# Neural-network predictions for real and hypothetical materials (not calculations)

Calculations on a (100)-oriented surface of ZrRb2Cl4F2 in C2/m, No. 12 with ML-r2SCAN+rVV10 yield an ionization energy of 6.90 eV.
With ML-r2SCAN+rVV10, we obtain for a (0001)-oriented surface of Bi2Cs3I6Br3 in P-3m1, No. 164 an ionization energy of 6.19 eV.
With ML-DFT (r2SCAN), we obtain for a (111)-oriented surface of In3LiP2S2 in Fmm2, No. 42 an ionization energy of 5.55 eV.
Calculations on a (11-20)-oriented surface of YNaO2 in R-3m, No. 166 with ML-DFT (r2SCAN) yield an ionization energy of 4.44 eV.
Calculations on a (001)-oriented surface of Sc2Se2S in Immm, No. 71 with ML-DFT (r2SCAN) yield an ionization energy of 5.96 eV.
Calculations on a (150)-oriented surface of TcRb3O3 in Cmcm, No. 63 with ML-DFT (r2SCAN) yield an ionization energy of 1.79 eV.
Calculations on a (111)-oriented surface of VSr3O5 in P4/nbm, No. 125 with ML-r2SCAN+U yield an ionization energy of 2.40 eV.
Calculations on the (11-2) surface of HfGe2S4 in C2/m with ML-r2SCAN+rVV10 yield an ionization energy of 5.58 eV.
Calculations on the (010) surface of Na2Au2SeS in Amm2 with ML-DFT (r2SCAN) yield an ionization energy of 4.67 eV.
Calculations on the (100) surface of SnSe in Pnma with ML-r2SCAN+rVV10 yield an ionization energy of 4.67 eV.
With ML-DFT (r2SCAN), we obtain for the (001) surface of RaSrH4 in P4/nmm an ionization energy of 3.89 eV.
With ML-DFT (r2SCAN), we obtain for a (11-20)-oriented surface of Al2GaP3 in P3m1, No. 156 an ionization energy of 5.83 eV.
With ML-DFT (r2SCAN), we obtain for a (0001)-oriented surface of AgRb3I2 in P-3m1, No. 164 an ionization energy of 3.66 eV.
With ML-DFT (r2SCAN), we obtain for a (311)-oriented surface of In2BeS4 in Fd-3m, No. 227 an ionization energy of 5.93 eV.
Calculations on the (121) surface of Zr3N4 in P2/c with ML-DFT (r2SCAN) yield an ionization energy of 4.83 eV.
Calculations on a (010)-oriented surface of GeTaO4 in Pnna, No. 52 with ML-DFT (r2SCAN) yield an ionization energy of 6.22 eV.